According to ML-r²SCAN, tetragonal Fe-Co-Ni compound FeCo3Ni4 (P4/mmm) has a permittivity at 633 nm (ε2) of 26.6.

At the ML-r²SCAN level, monoclinic Ca-Ni-Au compound Ca2NiAu2 (C2/m) shows a permittivity at 633 nm (ε2) of 15.2.

At the ML-r²SCAN level, CaCo12B6 (R-3m) shows a permittivity at 633 nm (ε2) of 21.8.

According to ML-r²SCAN, monoclinic Zr2Al3VCu2Pt (Pc) has a permittivity at 633 nm (ε2) of 23.4.